Predictions of a model fitted to DFT for possibly hypothetical materials

Formula & Functional & Remark & Estimated Tauc gap [eV] \\
\hline
a-Si-Zn-W-O (cation ratio Si:Zn:W = 40:36:24) & ML-r2SCAN with HSE06's shift & a learned potential made the glass; this method failed a lab check & 4.51 \\
amorphous Co54Ga31Mg15 oxide & ML-r2SCAN with HSE06's shift & a learned potential made the glass; this method failed a lab check & 3.80 \\
amorphous Ta60Si21Zr10Sr9 oxide & ML-r2SCAN with HSE06's shift & a learned potential made the glass; this method failed a lab check & 4.87 \\
a-Si-Sr-Al-O (cation ratio Si:Sr:Al = 49:40:11) & ML-r2SCAN with HSE06's shift & a learned potential made the glass; this method failed a lab check & 6.04 \\
amorphous Co73Si18W9 oxide & ML-r2SCAN with HSE06's shift & a learned potential made the glass; this method failed a lab check & 4.02 \\
amorphous P2S74Se20Ta4 & ML-r2SCAN with HSE06's shift & a learned potential made the glass; this method failed a lab check & 1.99 \\
a-Hf-B-Zr-O (cation ratio Hf:B:Zr = 48:28:24) & ML-r2SCAN with HSE06's shift & a learned potential made the glass; this method failed a lab check & 5.40 \\
a-Bi-Nb-O (cation ratio Bi:Nb = 55:45) & ML-r2SCAN with HSE06's shift & a learned potential made the glass; this method failed a lab check & 3.71 \\